Within ML-GGA-PBEsol, Y₆CN₂S₂ in C2/m, monoclinic is found to have a volume of 18.6 Å3/atom. Within ML-r²SCAN, Zr4NiZn3 in Pm is found to have a volume of 18.3 Å3/atom. Within ML-r²SCAN, Sn₂GeSbPt₄ in Pmm2, orthorhombic is found to have a volume of 19.5 Å3/atom. C24H24NiN6O8S2 in P-1 was studied in ML-r2SCAN+rVV10, where its volume equals 9.59 Å3/atom.